These calculated values have been blurred a little, so none is exact.

Here the relative energy when substituting for N in the first In0.25Ga0.75N atomic layer (main interface site = 0) for C substituting for N at the In0.25Ga0.75N/GaN(0001) heterointerface (impurity sheet density 2.85×10¹⁴ cm⁻²) is given by approximate DFT-HSE06 as 0.0 eV.
For the energy at the Ga site in bulk GaN relative to the main interface site of In incorporated on Al or Ga sites at the Al0.25Ga0.75N/GaN(0001) heterojunction interface (impurity sheet density 2.85×10¹⁴ cm⁻²), approximate DFT-r2SCAN yields 0.04 eV.
For the relative energy ΔE (Ge site, Ge atomic layer 6, main interface site = 0) of S in place of Ge or Si at the interface of Si0.5Ge0.5 on Ge(001) (1.55×10¹⁴ per cm²) (remark: the alloy is an ordered stand-in), approximate DFT-r2SCAN yields 0.24 eV.
In the case of Cd in place of Ga or In at the interface of In0.25Ga0.75N on GaN(0001) (2.85×10¹⁴ per cm²) (remark: a nearly equal site gives another shift), the ΔE vs. main interface site (replacing Ga, GaN atomic layer 5) from approximate DFT-r2SCAN is about 0.19 eV.
Applied to the GaP/Si(001) heterojunction with Pb replacing an interfacial Si atom (impurity sheet density 1.69×10¹⁴ cm⁻²), approximate DFT-r2SCAN gives the energy at the substitutional site in the third Si atomic layer relative to the main interface site as 0.04 eV.
The short answer is that the approximate DFT-HSE06 energy change on moving the impurity from the main interface site to the In site in the second atomic layer of In0.25Ga0.75N for Sn incorporated on Ga or In sites at the In0.25Ga0.75N/GaN(0001) heterojunction interface (impurity sheet density 2.85×10¹⁴ cm⁻²) is about -0.11 eV.
In the case of Si incorporated on Al or Ga sites at the AlAs/GaAs(001) heterojunction interface (impurity sheet density 1.56×10¹⁴ cm⁻²), the energy difference ΔE when replacing Ga in the fourth GaAs atomic layer, measured from the main interface site from approximate DFT-r2SCAN is about 0.1 eV.
The table lists the approximate DFT-HSE06 energy change on moving the impurity from the main interface site to a substitutional site in the first silicon atomic layer for Pb in place of Ge or Si at the interface of Si0.75Ge0.25 on Si(110) (1.19×10¹⁴ per cm²) (remark: the alloy is an ordered stand-in) as about -0.02 eV.
The approximate DFT-HSE06 prediction for the energy with respect to the main interfacial site when replacing Ge in the germanium interior of Sn_Ge or Sn_Si at the Ge/Si(111) interface (impurity sheet density 1.95×10¹⁴ cm⁻²) is 0.1 eV.
Turning to the F interstitial at the interface between Ge and the Si(001) substrate (impurity sheet density 1.69×10¹⁴ cm⁻²), the approximate DFT-HSE06 E_rel of the interface interstitial vs. the main interface site amounts to about 0.01 eV.
Based on approximate DFT-r2SCAN, the energy difference ΔE when replacing Ga in the fourth GaAs atomic layer, measured from the main interface site for Cd in place of Al or Ga at the interface of Al0.5Ga0.5As on GaAs(001) (1.56×10¹⁴ per cm²) is estimated at 0.03 eV.
This section concerns Cu as an interstitial at the interface of Ge on Si(001) (1.69×10¹⁴ per cm²) (remark: another sort of site lies lower), whose energy of an interstitial in bulk Si relative to the main interface site in approximate DFT-HSE06 is about -0.05 eV.
For a system consisting of substitutional As on Ge or Si sites at the Si0.5Ge0.5/Ge(001) interface (impurity sheet density 1.55×10¹⁴ cm⁻²) (remark: the alloy is an ordered stand-in), the approximate DFT-r2SCAN energy at the substitutional site in the third Ge atomic layer relative to the main interface site is 0.17 eV.
Here the E_rel of the interface interstitial vs. the main interface site for interstitial F at the In0.5Ga0.5As/InP(001) interface (impurity sheet density 1.43×10¹⁴ cm⁻²) is given by approximate DFT-r2SCAN as 0.0 eV.
For Na in an interfacial interstitial site of the GaAs/Ge(110) heterostructure (impurity sheet density 1.46×10¹⁴ cm⁻²), the E_rel of the interface interstitial vs. the main interface site at the approximate DFT-r2SCAN level of theory is about -0.02 eV.
With approximate DFT-HSE06, the energy at the substitutional site in the third Ge atomic layer relative to the main interface site for substitutional Pb on Ge or Si sites at the Si0.5Ge0.5/Ge(001) interface (impurity sheet density 1.55×10¹⁴ cm⁻²) (remark: the alloy is an ordered stand-in) is -0.03 eV.
